Machine-learning estimates, not calculations

{"compound": "rutile GeO2", "system": "F at an interstitial site with a single Mg atom replacing Ge as its nearest neighbour", "method": "surrogate HSE06", "defect-pair binding energy for Mg_Ge(0) + F_i(+1) → Mg_Ge–F_i(+1) [eV]": 1.5}
{"compound": "quartz (SiO2)", "space_group": "P3221", "system": "calcium replacing a silicon atom next to antimony substituting for silicon", "method": "ML-predicted HSE06", "binding energy for Ca_Si(-2) + Sb_Si(-1) → Ca_Si–Sb_Si(-3) [eV]": -1}
{"compound": "monoclinic ZrO2", "space_group": "P21/c", "system": "W_Zr-H_i pair", "method": "ML-HSE06", "binding energy for E_F pinned at the conduction band's bottom [eV]": 0.11}
{"compound": "sapphire (Al2O3)", "system": "N_O-K_i pair", "method": "surrogate HSE06", "binding energy associated with N_O(-1) + K_i(-1) → N_O–K_i(-2) [eV]": 0.13}